Machine-learning estimates, not calculations

Cu$_3$Au(110) on top of LiGa(110) was studied in ML-estimated r2SCAN+rVV10, where its work of separation equals 2.2 J/m².
Within ML-estimated r2SCAN+rVV10, Al(111) on top of Mo$_3$Al$_2$C(110) is found to have a work of separation of 3.2 J/m².
ZrGe$_2$(010) on top of LuN(100) was studied in ML-estimated r2SCAN+rVV10 (remark: this method failed a lab check: work of separation), where its work of separation equals 1.4 J/m².
TiW(111) [bcc (111)] on top of AlAs(110) was studied in ML-estimated r2SCAN+rVV10 (remark: this method failed a lab check: work of separation), where its work of separation equals 3.2 J/m².
Pt(110) on top of AlAsO$_4$(01-12) was studied in ML-estimated r2SCAN+rVV10 (remark: this method failed a lab check: work of separation), where its work of separation equals 1.6 J/m².
CdTe(100) on top of NaBr(100) was studied in ML-estimated r2SCAN+rVV10, where its work of separation equals 0.2 J/m².
Within ML-estimated r2SCAN+rVV10, IrO$_2$(110) on top of cubic CdSe(100) (remark: this method failed a lab check: work of separation) is found to have a work of separation of 1.6 J/m².
SrNb$_4$O$_6$(001) on top of RuS$_2$(100) was studied in ML-estimated r2SCAN+rVV10 (remark: this method failed a lab check: work of separation), where its work of separation equals 1.5 J/m².
Al(111) on top of CuRhO$_2$(10-11) was studied in ML-estimated r2SCAN+rVV10 (remark: this method failed a lab check: work of separation), where its work of separation equals 3.1 J/m².
Cu$_3$Au(100) on top of Cu$_2$SiS$_3$(010) was studied in ML-estimated r2SCAN+rVV10 (remark: this method failed a lab check: work of separation), where its work of separation equals 1.7 J/m².
Within ML-estimated r2SCAN+rVV10, Y$_2$C(10-14) on top of Ta$_2$C(0001) is found to have a work of separation of 3 J/m².
Within ML-estimated r2SCAN+rVV10, Cmc21 Ge2ON2(110) on Pnma BaCO3(101) is found to have a work of separation of 1.2 J/m².
Al(100) on top of Ba$_3$TiS$_5$(001) was studied in ML-estimated r2SCAN+rVV10 (remark: this method failed a lab check: work of separation), where its work of separation equals 0.8 J/m².
Within ML-estimated r2SCAN+rVV10, Ti$_2$O$_3$(01-12) on top of DyH$_2$(110) is found to have a work of separation of 1.8 J/m².
Within ML-estimated r2SCAN+rVV10, Zn(0001) on B-ended YB2(0001) (aluminium diboride structure) (remark: this method has passed no lab check, and failed one on pairs that react) is found to have a work of separation of 2.7 J/m².
Er(0001) on top of SrPd$_2$(111) was studied in ML-estimated r2SCAN+rVV10, where its work of separation equals 2.5 J/m².
Within ML-estimated r2SCAN+rVV10, P63/mmc MnTe(0001) on R-3m SrCN2(01-12) is found to have a work of separation of 0.3 J/m².
Within ML-estimated r2SCAN+rVV10, FeAl$_3$Si$_2$(001) on top of NdGa$_2$(10-12) is found to have a work of separation of 2.7 J/m².
Within ML-estimated r2SCAN+rVV10, NaTlO$_2$(10-14) on top of SiC$_2$N$_4$(100) is found to have a work of separation of 0.5 J/m².
Within ML-estimated r2SCAN+rVV10, Mo$_2$N(001) on top of ThRh$_3$(111) is found to have a work of separation of 3.3 J/m².
Within ML-estimated r2SCAN+rVV10, Fe$_4$N(100) on top of MgGeN$_2$(010) (remark: this method failed a lab check: work of separation) is found to have a work of separation of 3 J/m².
Within ML-estimated r2SCAN+rVV10, Au(110) on top of LiZn(100) is found to have a work of separation of 2.5 J/m².
Fm-3m HfC(100) on Pm-3m NbRh3(100) was studied in ML-estimated r2SCAN+rVV10, where its work of separation equals 3.4 J/m².
Within ML-estimated r2SCAN+rVV10, SrHfO$_3$(010) on top of TlBr(110) is found to have a work of separation of 0.8 J/m².
Within ML-estimated r2SCAN+rVV10, F-43m YNiBi(100) on F-43m TmNiSb(110) is found to have a work of separation of 2.1 J/m².
Within ML-estimated r2SCAN+rVV10, LiZn(100) on top of Ag$_2$O(100) (remark: this method failed a lab check: work of separation) is found to have a work of separation of 3.2 J/m².
Ir(110) on top of HgF$_2$(100) was studied in ML-estimated r2SCAN+rVV10 (remark: this method failed a lab check: work of separation), where its work of separation equals 2.5 J/m².
I4/mcm CuAl2(211) on Pbcn V2C(010) was studied in ML-estimated r2SCAN+rVV10, where its work of separation equals 3.9 J/m².
Within ML-estimated r2SCAN+rVV10, Pm-3m TiRe(100) on P42/mnm MnO2(100) (remark: this method failed a lab check: work of separation) is found to have a work of separation of 4.4 J/m².
NiB(010) on top of Ti$_2$GaC(0001) was studied in ML-estimated r2SCAN+rVV10, where its work of separation equals 4.7 J/m².
Within ML-estimated r2SCAN+rVV10, Ta$_2$B(001) on top of Sr$_2$TiO$_4$(001) (remark: this method failed a lab check: work of separation) is found to have a work of separation of 1.5 J/m².
TiS$_3$(10-1) on top of K$_2$Te(110) was studied in ML-estimated r2SCAN+rVV10, where its work of separation equals 0.4 J/m².